# Estimates from a network trained on simulations (not simulated directly)

| Formula | Space group | System | Functional | Remark | Result |
|---|---|---|---|---|---|
| SmOs4B4 | P42/n | - | ML-r2SCAN | 4f levels left out | estimated band gap Eg 0.00 eV |
| Au2Al7 | C2/m | (310) surface | ML-r2SCAN | - | WF 4.27 eV |
| F-43m BN(100) on I4/mmm Ca4Sb2O(001) | - | - | ML-r2SCAN+rVV10 with HSE06 band edges | - | VBO (BN − Ca4Sb2O) -2.24 eV |
| Ca2LaAl2Ga2Bi | Amm2 | - | ML-r2SCAN | - | estimated band gap Eg 0.00 eV |
| CsK2FeAs5 | P-1 | - | ML-r2SCAN and r2SCAN+rVV10 | - | ε∞ 7.59 |
| GaP0.625Sb0.375/Si0.9375Sn0.0625 heterojunction, strained to Si (001) | - | - | ML-HSE06 + spin-orbit coupling | this method failed a lab check | VBO (GaP0.625Sb0.375 − Si0.9375Sn0.0625) 0.54 eV |
| CoPtZn2 | Fm-3m | - | ML-PBEsol | - | bulk modulus B 193 GPa |
| Rb3Ti8O8N4 | P-3m1 | - | ML-r2SCAN | - | shear modulus μ 70 GPa |
| Mg4Nb2WO12 | R-3 | neutral V_W center, under tungsten-rich conditions | ML-r2SCAN | - | formation enthalpy 15.48 eV |
| Ni(Zn) alloy at 450 K | - | - | ML-r2SCAN | - | grain boundary segregation free energy -0.18 eV |
| InMoO3 | C2/m | - | ML-r2SCAN+rVV10 | - | E_f -1.85 eV per atom |
| Ir(111) on BaO-ended BaSnO3(001) (cubic perovskite structure) | - | - | ML-r2SCAN+rVV10 with HSE06 band edges | - | electron injection barrier 0.33 eV |
| Mg2Si | Fm-3m | Mg vacancy, in the growth that favours it most | ML-r2SCAN with HSE06 band edges | further charges may be stable | ΔHf (EF = E_VBM + Eg/2) 1.55 eV |
| a-Ti–La–Si–O (16.4 at.% Ti, 9.4 at.% La, 9.1 at.% Si and 65.1 at.% O) | - | - | ML-r2SCAN+rVV10 | a learned potential made the glass | ΔEf -3.38 eV per atom |
| Pb3Mo on amorphous ZrO2 | - | - | ML-r2SCAN | a learned potential made the glass | rigid work of separation 0.33 J m⁻² |
| Sn4Sb2IrPb9 | P-3m1 | (01-13) surface | ML-r2SCAN | - | WF 4.00 eV |
| DyAsO4 | I41/amd | at 300 K | ML-r2SCAN | - | isotopically pure κph 11.6 W/(m K) |
| Be9P9H12BrCl2O36 | P-43n | - | ML-HSE06 | - | ε∞ 2.30 |
| ZrSc6SiS7 | I4/m | - | ML-r2SCAN | - | Drude plasma energy ħΩ_p 4.22 eV |
| P4/nmm HfSiS(001) on Pnma SrZrO3(101), fit 2 | - | - | ML-r2SCAN+rVV10 with HSE06 band edges | this method failed a lab check | electron injection barrier 2.95 eV |
| Hf2Mn3Al | Fmmm | - | ML-r2SCAN | - | shear modulus μ 79 GPa |
| AgCuCdSiS4 | I-4 | As_S center | ML-r2SCAN with HSE06 band edges | further charges may be stable | acceptor ionization energy (−/0) 1.22 eV |
| Mn2PtAl | Cmcm | (010) surface | ML-r2SCAN | - | surface energy 1.68 J m⁻² |
| Hg2MgTe2Cl2 | P21/c | (11-2) surface, from the bulk band edges | ML-r2SCAN+rVV10 | - | ionization potential (IP) 6.08 eV |
| a-Zr–Al–Ti–Si–O (13.9 at.% Zr, 9.1 at.% Al, 8 at.% Ti, 3.8 at.% Si and 65.2 at.% O) | - | - | ML-r2SCAN+rVV10 | a learned potential made the glass | ΔEf -3.39 eV per atom |
| NaAuThTe3 | Cmcm | - | ML-r2SCAN+rVV10 | - | CBM effective mass 0.85 mₑ |
| a-SiSbTeS (atomic ratio Si:Sb:Te:S = 11:31:16:42) | - | - | an ML model of a learned potential | - | ρ_mass 4.03 g cm⁻³ |
| a-ZnGeTe (atomic ratio Zn:Ge:Te = 27:30:43) | - | - | ML-r2SCAN+rVV10 | a learned potential made the glass | mass density ρm 5.43 g cm⁻³ |
| MgZn2N2 | P-3m1 | Al_Zn center | ML-HSE06 | further charges may be stable | (0/+) level relative to the valence band maximum 1.47 eV |
| C8H24F6N7NiNb | P-1 | (010) surface, from the bulk band edges | ML-r2SCAN+rVV10 | - | ionization potential (IP) 4.37 eV |
| FeTaO4 | Pbcn | O vacancy diffusion, ion charge: -2, path: the easiest | ML-r2SCAN on a learned potential's paths | - | migration energy barrier 1.20 eV |
| a-HfBN (atomic ratio Hf:B:N = 15:17:68) | - | - | ML-r2SCAN | a learned potential made the glass | ΔEf -1.20 eV per atom |